Estimates for ideal, clean interfaces

- Ir(111) on top of SiO2(001) [I-42d]: estimated r²SCAN+rVV10 (remark: this method failed a lab check: work of separation) W_sep 1.8 J m⁻²
- LaPb3(110) on top of CuAl(11-2): estimated r²SCAN+rVV10 W_sep 1.8 J m⁻²
- ScPd3(110) on top of FeRh(100): estimated r²SCAN+rVV10 W_sep 3.7 J m⁻²
- Pnma Ru2Si(010) on Pm-3m PdCu3(110): estimated r²SCAN+rVV10 W_sep 3.5 J m⁻²
- Co2FeAl(100) on top of DyNiSb(100): estimated r²SCAN+rVV10 (remark: this method failed a lab check: work of separation) W_sep 3 J m⁻²
- Y2Si2O7(110)–Ir(001) interface: estimated r²SCAN+rVV10 (remark: this method failed a lab check: a work of adhesion's change between two substrates) W_sep 1.4 J m⁻²
- ZnAs2(100) on top of BaSrTi2O6(110) [perovskite (100)]: estimated r²SCAN+rVV10 W_sep 0.6 J m⁻²
- InAs(111)A on top of MgB4(100): estimated r²SCAN+rVV10 W_sep 0.8 J m⁻²